Within ML-r2SCAN+U+rVV10, Tl5CrBr8 (Cmmm) is found to have a pressure derivative of the band gap of -110 meV/GPa.
LaSe$_2$F (Pm, no. 6) was studied in ML-r2SCAN+rVV10, where its pressure derivative of the band gap equals -83 meV/GPa.
Within ML-r²SCAN, TiScNd$_2$S$_6$ (P2$_1$/c, no. 14) (remark: 4f levels left out) is found to have a pressure derivative of the band gap of -16 meV/GPa.
Within ML-r²SCAN, NZP-type KZr$_2$As$_3$O$_{12}$ is found to have a pressure derivative of the band gap of 30 meV/GPa.
AsSbP$_2$O$_8$ (P$\bar{1}$, no. 2) was studied in ML-r2SCAN+U, where its pressure derivative of the band gap equals -38 meV/GPa.
Mo$_3$Pm$_4$Cs$_3$I$_3$O$_{24}$ (P222$_1$, no. 17) was studied in ML-r²SCAN (remark: 4f levels left out), where its pressure derivative of the band gap equals -62 meV/GPa.
Within ML-r²SCAN, YO$_2$H (P2$_1$/m, no. 11) is found to have a pressure derivative of the band gap of 34 meV/GPa.
Within ML-r²SCAN, Rb$_3$BO$_3$ (C2/m, no. 12) is found to have a pressure derivative of the band gap of 137 meV/GPa.
LaZn3As3 (P63/m) was studied in ML-r2SCAN+rVV10, where its pressure derivative of the band gap equals -22 meV/GPa.
Sn$_2$In$_2$O$_7$ (Fd$\bar{3}$m, no. 227) was studied in ML-r²SCAN, where its pressure derivative of the band gap equals 37 meV/GPa.
Within ML-r²SCAN, SrGeWO$_6$ (P$\bar{4}$3m, no. 215) is found to have a pressure derivative of the band gap of 16 meV/GPa.
FeAgTeO$_5$ (P2$_1$/c, no. 14) was studied in ML-r²SCAN, where its pressure derivative of the band gap equals 13 meV/GPa.
Within ML-r²SCAN, Ir$_2$CaAs$_2$ (P3$_2$21, no. 154) is found to have a pressure derivative of the band gap of 10 meV/GPa.
Within ML-r²SCAN, LiKN$_2$H$_4$S$_2$O$_6$ (P2$_1$, no. 4) is found to have a pressure derivative of the band gap of 158 meV/GPa.
AgYLaTe$_3$ (Cmcm, no. 63) was studied in ML-r2SCAN+rVV10, where its pressure derivative of the band gap equals -34 meV/GPa.
ScAsS$_4$ (P$\bar{1}$, no. 2) was studied in ML-r2SCAN+rVV10, where its pressure derivative of the band gap equals -93 meV/GPa.
Within ML-r²SCAN, LiBaF$_5$ (P$\bar{1}$, no. 2) is found to have a pressure derivative of the band gap of -17 meV/GPa.
Sr2AsO3N (Pnma) was studied in ML-r²SCAN, where its pressure derivative of the band gap equals 50 meV/GPa.
CsClO$_2$ (Cmcm, no. 63) was studied in ML-r²SCAN, where its pressure derivative of the band gap equals -71 meV/GPa.
LiInO$_5$S (C2/c, no. 15) was studied in ML-r²SCAN, where its pressure derivative of the band gap equals 61 meV/GPa.
Within ML-r2SCAN+U, ZnCr$_2$V$_3$P$_6$O$_{24}$ (P6$_3$mc, no. 186) is found to have a pressure derivative of the band gap of 0 meV/GPa.
C$_{12}$H$_{12}$CuN$_2$O$_6$ (Cc, no. 9) was studied in ML-r2SCAN+rVV10, where its pressure derivative of the band gap equals -8 meV/GPa.
Within ML-r2SCAN+U, Ti$_3$NiZnMgSe$_9$ (P3, no. 143) is found to have a pressure derivative of the band gap of -34 meV/GPa.
Within ML-r2SCAN+U, PbGe$_2$Se$_4$O$_{12}$ (P2/c, no. 13) is found to have a pressure derivative of the band gap of 40 meV/GPa.